Surrogate-model predictions

ML-estimated r2SCAN+rVV10 predicts that P6/mmm YCu5(0001) on P-3m1 SiTe2(0001) has a work of interfacial separation of 2.02 J m⁻².
ML-estimated r2SCAN+rVV10 predicts that orthorhombic Cu3Al(021) deposited on orthorhombic NbB(001) has a work of interfacial separation of 4.03 J m⁻².
ML-estimated r2SCAN+rVV10 predicts that hexagonal Pd2Si(11-21) deposited on hexagonal SrAg5(0001) has a work of interfacial separation of 2.32 J m⁻².
ML-estimated r2SCAN+rVV10 predicts that Pnma CaZrO3(010) on F-43m GaAs(110) has a work of interfacial separation of 0.93 J m⁻².
ML-estimated r2SCAN+rVV10 predicts that orthorhombic ZnCl2(010) deposited on cubic Si(100) has a work of interfacial separation of 1.11 J m⁻².
ML-estimated r2SCAN+rVV10 gives P-3m1 Rb2PtC2(10-10) on P63mc AlN(11-20) a work of interfacial separation of 0.43 J m⁻².
ML-estimated r2SCAN+rVV10 predicts that I4/mcm Hf2Ge(211) on P63/mmc MoTe2(0001) (remark: this method failed a lab check: work of separation) has a work of interfacial separation of 0.84 J m⁻².
ML-estimated r2SCAN+rVV10 predicts that the Li(110)/VSi2(11−21) (C40 structure) interface (remark: this method has passed no lab check, and failed one on pairs that react) has a work of separation (WoS) of 1.68 J m⁻².
ML-estimated r2SCAN+rVV10 predicts that tetragonal In(110) deposited on cubic PdCu3(110) has a work of interfacial separation of 2.7 J m⁻².
ML-estimated r2SCAN+rVV10 gives tetragonal BaSe3(101) deposited on cubic Na2Se(111) a work of interfacial separation of 0.36 J m⁻².
ML-estimated r2SCAN+rVV10 gives tetragonal MnPt(110) deposited on orthorhombic Ir3Si4(100) a work of interfacial separation of 3.46 J m⁻².
ML-estimated r2SCAN+rVV10 predicts that cubic ScPd3(100) deposited on monoclinic SrAl4O7(110) (remark: this method failed a lab check: work of separation) has a work of interfacial separation of 1.92 J m⁻².
ML-estimated r2SCAN+rVV10 predicts that tetragonal Ga2AsP(100) [zincblende (110)] deposited on cubic ScAuSn(110) has a work of interfacial separation of 1.5 J m⁻².
ML-estimated r2SCAN+rVV10 gives cubic LuPd(110) deposited on tetragonal NbP(101) a work of interfacial separation of 3.12 J m⁻².
ML-estimated r2SCAN+rVV10 gives tetragonal RuO2(110) deposited on tetragonal Ba2ZrO4(110) (remark: this method failed a lab check: work of separation) a work of interfacial separation of 1.38 J m⁻².
ML-estimated r2SCAN+rVV10 predicts that P-3m1 Ge2As2Te5(0001) on I4/mmm Sr4P2O(001) has a work of interfacial separation of 0.62 J m⁻².
ML-estimated r2SCAN+rVV10 predicts that orthorhombic Fe3Al2Si4(010) deposited on cubic SrCl2(110) (remark: this method failed a lab check: work of separation) has a work of interfacial separation of 0.7 J m⁻².
ML-estimated r2SCAN+rVV10 predicts that Fm-3m NbN(100) on P-43m Cu3TaSe4(110) (remark: this method failed a lab check: work of separation) has a work of interfacial separation of 0.91 J m⁻².
ML-estimated r2SCAN+rVV10 gives Fd-3m NdMg2(111) on Pnma BaCO3(001) (remark: this method failed a lab check: work of separation) a work of interfacial separation of 0.91 J m⁻².
ML-estimated r2SCAN+rVV10 gives Pm-3m HoRh(100) on Im-3m Li(100) a work of interfacial separation of 2.43 J m⁻².
ML-estimated r2SCAN+rVV10 gives tetragonal AgAlSe2(110) deposited on trigonal MgBe2N2(10-11) a work of interfacial separation of 0.46 J m⁻².
ML-estimated r2SCAN+rVV10 predicts that cubic ZrMo2(100) deposited on tetragonal SrMoO4(001) (remark: this method failed a lab check: work of separation) has a work of interfacial separation of 2.47 J m⁻².
ML-estimated r2SCAN+rVV10 gives Pm-3m HoRh(110) on Fm-3m Pt(110) a work of interfacial separation of 4.5 J m⁻².
ML-estimated r2SCAN+rVV10 predicts that cubic ErAs(100) deposited on cubic LaNi2(110) has a work of interfacial separation of 2.01 J m⁻².